Estimates, from a fitted model

Columns: ML-estimated lattice thermal conductivity κ_L [W/mK]; ML-estimated average volume per atom [Å³]; ML-estimated bulk modulus K [gigapascals]
Li₂.₄₄As₀.₄Se₀.₅₆, 2.39 16.61 32
Pt₀.₉₉Rh₀.₀₁As₂, 19.0 17.66 210
AsPtTi, 3.79 15.68 170
AsCo₃FeRh₆S₁₅, 9.3 16.47 100
KMnS2, 2.23 24.1 32
AgCr₀.₈₇Te₂In₀.₁₃, 0.455 25.2 46
LiSe, 1.26 19.82 27
CdCuP, 1.55 16.83 90
GdPtSn, 3.21 21.8 110
Al₆FeMg₁₅NdSb₂₁, 1.78 27.4 48
BiS₃Si, 1.80 23.7 35
GdGeRbS₄, 1.12 26.3 27
CrLu₂Te, 4.91 23.4 67
FeNb₃S₁₀ (P2₁/m, No. 11), 3.85 20.2 48
Sb2TeI, 0.76 35.1 32
Nb₀.₈₆Co₀.₉Mn₀.₁Sb (F-43m, No. 216), 3.84 17.63 150
Ba₅In₂Sb₆, 0.72 36.9 33
As₆In₂Sr₅, 1.25 28.3 47
P21/c TlBTe3, 0.74 29.3 22
AsRb₂Te₂, 0.450 40.8 14
FeNbSn, 6.1 17.98 140
Cs₄In₂Se₅, 0.445 38.3 17
Al2Ca5P6, 2.53 22.4 61
CsSe, 0.55 43.9 14